Surrogate-model predictions

| compound | space group | case | theory | result |
|---|---|---|---|---|
| zinc-blende ZnS | F-43m | one Mg atom in place of a host Zn atom next to one Na atom in an interstitial position | ML-estimated HSE06 | complex binding energy with E_F at mid-gap 0.07 eV |
| hexagonal GaN | - | As at a site normally held by N directly beside an extra Cr atom between lattice sites | estimated HSE06 | binding energy evaluated at mid-gap 0.43 eV |
| ceria (CeO2) | Fm-3m | boron replacing a cerium atom next to titanium substituting for cerium | ML-HSE06 | fixed-charge binding energy for B_Ce(0) + Ti_Ce(0) → B_Ce–Ti_Ce(0) 0.57 eV |
| bulk 2H-MoS2 | - | Na_Mo substitution next to W replacing a Mo atom | ML-HSE06 | pair binding energy (Na_Mo(-3) + W_Mo(0) → Na_Mo–W_Mo(-3)) -0.05 eV |
| monoclinic ZrO2 | - | complex of Sr in place of one Zr atom and a Ni interstitial | surrogate HSE06 | stabilization energy of the pair in Sr_Zr(-2) + Ni_i(+2) → Sr_Zr–Ni_i(0) 1.23 eV |
| diamond cubic Si | - | single N interstitial as a nearest neighbour of an empty Si lattice site | estimated HSE06 | equilibrium binding energy at the conduction band's bottom 2.32 eV |
| hexagonal GeO2 | - | complex of potassium substituting for germanium and a V_O vacancy | estimated HSE06 | charge-conserving binding energy for K_Ge(-3) + v_O(0) → K_Ge–v_O(-3) 1.3 eV |
| germanium | - | Li_i interstitial beside a Li_i interstitial | ML-HSE06 | charge-neutral pair binding energy 0 eV |